Values estimated by a neural network for possibly hypothetical materials:

We ran ML-r2SCAN+rVV10 with HSE06 band edges on RuAl(110) on Mg2SiO4(100) (olivine structure) and found that its n-type Schottky barrier is 3.3 eV.

When monolayer InSe on ZrC(100) is calculated with ML-r2SCAN+rVV10, the work of separation without relaxation is 0.5 J/m^2.

We ran ML-r2SCAN+rVV10 with HSE06 band edges on monolayer Sb2Te3 on NiAl(110) (remark: this method failed a lab check) and found that its n-type Schottky barrier is -0.3 eV.

We ran ML-r2SCAN with HSE06's shift on glassy Al₀.₄₃Ge₀.₃₉La₀.₁₂Ti₀.₀₆O₁.₇₂₅ (remark: a learned potential made the glass; this method failed a lab check) and found that its predicted E_Tauc is 4.9 eV.

When Ba₂SrMgSe₂S₃ in P2₁/m, No. 11 is calculated with ML-r2SCAN+rVV10, the compression modulus is 40 GPa.

We ran ML-r²SCAN on the Pu₂Hg₁₆GePd₂(112) surface in I4/mmm, No. 139 and found that its workfunction is 4.0 eV.

We ran ML-r2SCAN+rVV10 with HSE06 band edges on Ag(111) on a CaTiO₃(001) substrate and found that its n-type Schottky barrier is 0.4 eV.

We ran ML-r2SCAN+rVV10 on glassy Ti₀.₅₉Mg₀.₂₆P₀.₁₅O₁.₈₁₅ (remark: a learned potential made the glass) and found that its elastic modulus is 106 GPa.

When FeNi on amorphous SiO2 is calculated with ML-r²SCAN (remark: a learned potential made the glass), the ideal work of separation with unrelaxed surfaces is 1.0 J/m^2.

When a dilute Bi solute in Ni in Fm-3m is calculated with ML-r²SCAN, the dissolution energy from the elemental solute is 1.8 eV.

When Au₃Bi₄ in C2/m, No. 12 is calculated with ML-r2SCAN+rVV10, the G-modulus is 16 GPa.

When MgZn7In8Al8O32 in Fmm2 is calculated with ML-r2SCANh, the formation energy is -2.3 eV per atom.